Crystal  Space group  System  Method  Remark  Formation energy with Fermi level in mid gap [eV]
barium gallate  No. 182  native O interstitial, at the allowed chemical potentials that minimize its formation energy  ML-r²SCAN with HSE06 band edges  further charges may be stable  2.07